Estimated by a model fitted to DFT

SiO₂(111) (α-cristobalite type) covered by Hf(0001) by ML-r2SCAN+rVV10 (remark: this method failed a lab check: a work of adhesion's change between two substrates) => work of separation (WoS) 2.2 J m-2
Fm-3m Rh(110) on P63/mmc ScTe(10-13) by ML-r2SCAN+rVV10 => work of interfacial separation 3.8 J m-2
tetragonal BaO₂(001)/orthorhombic CoAsS(100) interface by ML-r2SCAN+rVV10 => work of interfacial separation 1.2 J m-2
hexagonal MoC(101̄0)/cubic RbAu(110) interface by ML-r2SCAN+rVV10 (remark: this method failed a lab check: work of separation) => work of interfacial separation 1.4 J m-2
MgCu2-type YNi₂(100)/rhombohedral ScAlCO(011̄2) interface by ML-r2SCAN+rVV10 (remark: this method failed a lab check: work of separation) => work of interfacial separation 1.9 J m-2
hexagonal Cr₂AlC(0001)/monoclinic Mg₃P₂O₈(011) interface by ML-r2SCAN+rVV10 (remark: this method failed a lab check: work of separation) => work of interfacial separation 0.8 J m-2
hexagonal LaCu₂(101̄1)/cubic KMgF₃(100) interface by ML-r2SCAN+rVV10 (remark: this method failed a lab check: work of separation) => work of interfacial separation 0.8 J m-2
CsCl-type HoMg(100)/hexagonal La(0001) interface by ML-r2SCAN+rVV10 => work of interfacial separation 1.8 J m-2
cubic ScPd₃(100)/cubic CdTe(100) interface by ML-r2SCAN+rVV10 (remark: this method failed a lab check: work of separation) => work of interfacial separation 1.9 J m-2
rhombohedral Sb₂Te₂Se(0001)/cubic ZnTe(111)A interface by ML-r2SCAN+rVV10 => work of interfacial separation 0.3 J m-2
monoclinic Cu₂SiSe₃(010)/cubic KHgF₃(110) interface by ML-r2SCAN+rVV10 => work of interfacial separation 1 J m-2
Fm-3m HoAs(100) on P-31m Ta2N(11-2-1) by ML-r2SCAN+rVV10 => work of interfacial separation 2.2 J m-2
Pmn21 Ag3PS4(100) on I41/a ZrGeO4(112) by ML-r2SCAN+rVV10 => work of interfacial separation 0.8 J m-2
hexagonal Nb₄AlC₃(0001)/monoclinic YTaO₄(001) interface by ML-r2SCAN+rVV10 (remark: this method failed a lab check: work of separation) => work of interfacial separation 2 J m-2
Fm-3m ZrO2(111) on F-43m InSb(111)A by ML-r2SCAN+rVV10 => work of interfacial separation 0.4 J m-2
HfO₂(111) (baddeleyite type) covered by Ca(001) by ML-r2SCAN+rVV10 (remark: this method failed a lab check: a work of adhesion's change between two substrates) => work of separation (WoS) 1.2 J m-2
body-centered cubic Mo(100)/MgCu2-type ScNi₂(100) interface by ML-r2SCAN+rVV10 => work of interfacial separation 4.3 J m-2
cubic Ba₃SnO(100)/monoclinic Pb₂O₃(101̄) interface by ML-r2SCAN+rVV10 (remark: this method failed a lab check: work of separation) => work of interfacial separation 2.4 J m-2
Fm-3m PbS(111) on Fm-3m RbH(100) by ML-r2SCAN+rVV10 => work of interfacial separation 0.6 J m-2
hexagonal HfB₂(0001)/hexagonal MoTe₂(0001) interface by ML-r2SCAN+rVV10 (remark: this method failed a lab check: work of separation) => work of interfacial separation 2 J m-2
X2 oxyorthosilicate-type Y₂SiO₅(001) covered by Rh(001) by ML-r2SCAN+rVV10 (remark: this method failed a lab check: a work of adhesion's change between two substrates) => work of separation (WoS) 1.3 J m-2
WC-type ZrTe(101̄0)/cubic CeO₂(110) interface by ML-r2SCAN+rVV10 (remark: this method failed a lab check: work of separation) => work of interfacial separation 0.5 J m-2
tetragonal Ti₅Te₄(100)/orthorhombic Sc₂S₃(001) interface by ML-r2SCAN+rVV10 (remark: this method failed a lab check: work of separation) => work of interfacial separation 0.7 J m-2
P63/mmc Zr(0001) on P63/mmc Nb4AlC3(0001) by ML-r2SCAN+rVV10 => work of interfacial separation 4.5 J m-2